MgBi2S4 (magnesium bismuth sulfide) (Fd-3m)
functional: ML-r2SCAN
birefringence magnitude: 0.023

SrLa2F8 (strontium lanthanum fluoride) (P21/c)
functional: ML-HSE06
birefringence magnitude: 0.027

Ca7(TeO3)6Br2 (R-3)
functional: ML-r²SCAN+U and HSE06
birefringence magnitude: 0.047

LuSnTaO6 (Pc)
functional: ML-HSE06, of the electrons alone, at long wavelengths
birefringence magnitude: 0.075

Rb2PbP4O12 (I-4)
functional: ML-r2SCAN
birefringence magnitude: 0.014

La3CuO6 (P-1)
functional: ML-HSE06, on the structure from r²SCAN+U, of the electrons alone, at long wavelengths
birefringence magnitude: 0.365

Pb4MgSeS4 (P3m1)
functional: ML-r²SCAN, of the electrons alone, at long wavelengths
birefringence magnitude: 0.149

Cs3Sr2W2O8(AsO4) (P21/m)
functional: ML-r²SCAN0, of the electrons alone, at long wavelengths
birefringence magnitude: 0.032